# Learned estimates of DFT results for real and hypothetical materials (not first-principles results)

formula, functional, remark, barrier height ΦBn [eV]
Pd3B/N-terminated diamond (100) Schottky junction, ML-r²SCAN with HSE06 band edges, this method failed a lab check, 3.2
GdSi/AlGaN2 (0001) Schottky junction, ML-r²SCAN with HSE06 band edges, this method failed a lab check; 4f levels left out, 0.8
ScIr2/Ge (100) Schottky junction, ML-r²SCAN with HSE06 band edges, this method failed a lab check, 0.4
ZrIr3/ZnO (0001) Schottky junction, ML-r²SCAN with HSE06 band edges, this method failed a lab check, -0.7
Ti4P3/diamond (111) Schottky junction, ML-r²SCAN with HSE06 band edges, this method failed a lab check, 4.1
ScZn12/AlGaSb2 (001) Schottky junction, ML-r²SCAN with HSE06 band edges, this method failed a lab check, 0.4
ZrGa2/AlGaN2 (10-10) Schottky junction, ML-r²SCAN with HSE06 band edges, this method failed a lab check, 1.5
YGa2/H-terminated diamond (111) Schottky junction, ML-r²SCAN with HSE06 band edges, this method failed a lab check, 4.1
Be/ZnO (0001) Schottky junction, ML-r²SCAN with HSE06 band edges, this method failed a lab check, -0.7
TiB2 on GaN(000-1), ML-r²SCAN with HSE06 band edges, this method failed a lab check, 0.1
RuO2/AlGaSb2 (001) Schottky junction, ML-r²SCAN with HSE06 band edges, this method failed a lab check, 0.7
TiC on O-terminated diamond(001), ML-r²SCAN with HSE06 band edges, this method failed a lab check, 3.5
"PtCoO2 on Si(111), with segregated N", ML-r²SCAN with HSE06 band edges, this method failed a lab check, 0.3
Nb5Te4 on GaSb(110), ML-r²SCAN with HSE06 band edges, this method failed a lab check, 0.5
HfOs/GaP (100) Schottky junction, ML-r²SCAN with HSE06 band edges, this method failed a lab check, 1.0
CaPb3 on Ge(001), ML-r²SCAN with HSE06 band edges, this method failed a lab check, 0.3
"Ni3Sb/Si (100) Schottky junction, with interfacial P", ML-r²SCAN with HSE06 band edges, this method failed a lab check, 0.5
HfNi2Ga/ZnTe (001) Schottky junction, ML-r²SCAN with HSE06 band edges, this method failed a lab check, 1.2
Ca2In on AlN(0001), ML-r²SCAN with HSE06 band edges, this method failed a lab check, 2.4
"TaV2/Si (100) Schottky junction, with interfacial Sb", ML-r²SCAN with HSE06 band edges, this method failed a lab check, 0.4
TaRu/InGaAs2 (110) Schottky junction, ML-r²SCAN with HSE06 band edges, this method failed a lab check, -0.1
PdSi/ZnO (10-10) Schottky junction, ML-r²SCAN with HSE06 band edges, this method failed a lab check, -0.1
Ta2AlC on ZnTe(110), ML-r²SCAN with HSE06 band edges, this method failed a lab check, 0.8
Rh2Ge on SiGe(110), ML-r²SCAN with HSE06 band edges, this method failed a lab check, 0.8
Ni3Sn4/AlGaN2 (0001) Schottky junction, ML-r²SCAN with HSE06 band edges, this method failed a lab check, 1.7
ScIr2/InGaAs2 (110) Schottky junction, ML-r²SCAN with HSE06 band edges, this method failed a lab check, -0.2
CoGa/H-terminated diamond (100) Schottky junction, ML-r²SCAN with HSE06 band edges, this method failed a lab check, 4.9
Pd3Sn/AlGaN2 (0001) Schottky junction, ML-r²SCAN with HSE06 band edges, this method failed a lab check, 1.9
PtSn/diamond (110) Schottky junction, ML-r²SCAN with HSE06 band edges, this method failed a lab check, 4.1
VH2 on Ge(001), ML-r²SCAN with HSE06 band edges, this method failed a lab check, 0.5
Sc5Sn3/c-BN (001) Schottky junction, ML-r²SCAN with HSE06 band edges, this method failed a lab check, 3.1
Er3Si5 on F-terminated diamond(110), ML-r²SCAN with HSE06 band edges, this method failed a lab check; 4f levels left out, 0.8